{"compound": "Ba2YPt7Al2", "space_group": "R-3m", "method": "ML-r²SCAN", "σ_abs/V for a small spherical nanoparticle in water at λ = 400–700 nm [μm²/μm³]": 18}
{"compound": "HfSbAu", "space_group": "I4mm", "method": "ML-r²SCAN", "ħω_p (max) [eV]": 4.3}
{"compound": "Nb-Ni-Au compound NbNi₄Au₈", "space_group": "No. 139", "method": "ML-r²SCAN", "mean interband ε″ (800–2500 nm)": 50}
{"compound": "Co2 F2 O3 Po1", "space_group": "No. 62", "method": "ML-r²SCAN+U", "stiffness matrix element C11 [GPa]": 144}
{"compound": "barium zirconium germanide BaZr₂Ge", "space_group": "No. 139", "method": "ML-r²SCAN", "σ_abs/V for a small spherical nanoparticle in water at λ = 700–1350 nm [μm²/μm³]": 6.1}
{"compound": "strontium yttrium selenide Sr₂Y₂Se₅", "space_group": "No. 11", "system": "at 300 kelvin", "method": "ML-r²SCAN", "lattice thermal conductivity of a polycrystal with 100 nm grains [W/m·K]": 1.8}
{"compound": "KAlB14", "space_group": "Imma", "method": "ML-r²SCAN shifted to the HSE06 gap", "predicted absorption onset relative to the band gap [eV]": 0.96}
{"compound": "palladium arsenide Pd₅As₃", "space_group": "No. 26", "method": "ML-r²SCAN+rVV10", "optical reflectivity R at 550 nm [%]": 56}
{"compound": "RuNiGa", "space_group": "I4mm", "method": "ML-r²SCAN", "σ_abs/V for a small spherical nanoparticle in water at λ = 700–1350 nm [μm²/μm³]": 4.1}
{"compound": "Na2Ni3(AsO4)2(OH)2", "space_group": "P21", "method": "ML-r²SCAN+U", "mh* along c [mₑ]": 10}
{"compound": "Ag2 Hg1 S2 Se2 Si1", "space_group": "No. 5", "system": "(100) surface, from the bulk band edges", "method": "ML-HSE06", "E_vac − E_CBM [eV]": 4.2}
{"compound": "Mg-Sn compound Mg₁₄Sn₉", "space_group": "No. 166", "method": "ML-r²SCAN+rVV10", "cohesive energy (E_coh) [eV/atom]": 2.6}
{"compound": "Hf1 O6 Ra1 Ru2", "space_group": "No. 167", "method": "ML-r²SCAN", "effective mass of electrons in the (001) plane [mₑ]": 6}
{"compound": "fcc Cu(111) with a body-centered tetragonal In(001) overlayer", "method": "ML-r²SCAN+rVV10", "CPD [eV]": -0.9}
{"compound": "Na6BaSn2O6", "space_group": "R-3", "method": "ML-r²SCAN", "lattice vibrational free energy at 50 K [meV/atom]": 43}
{"compound": "zirconium rhodium silicide Zr₃Rh₅Si₂", "space_group": "No. 127", "method": "ML-r²SCAN", "unscreened intraband plasma energy [eV]": 3.9}